{"formula": "Pb2HgO2Cl2", "sg": "C2", "xc": "ML-r2SCAN, quasi-harmonic to first order", "r2SCAN-calculated average linear thermal expansivity at T = 300 K [ppm/°C]": 18}
{"formula": "Ba4SiP4", "sg": "P42/nmc", "xc": "ML-r2SCAN+rVV10", "mean linear CTE at 300 K [ppm/°C]": 12}
{"formula": "Sr3AuGe3", "sg": "C2/m", "xc": "ML-r²SCAN", "mean linear CTE at 300 K [ppm/°C]": 15}
{"formula": "cadmium aluminum sulfide (CdAl₂S₄)", "sg": "I-4, #82", "xc": "ML-r2SCAN, quasi-harmonic to first order", "r2SCAN-calculated average linear thermal expansivity at T = 300 K [ppm/°C]": 7}